Rough figures, taken from calculations and perturbed at random

Compound  Symmetry  System  Functional  E(+1/0) − E_VBM [eV]
monoclinic HfO2  P21/c  Nb at a Hf site paired with Zr on the Hf site  approximate HSE06  3.97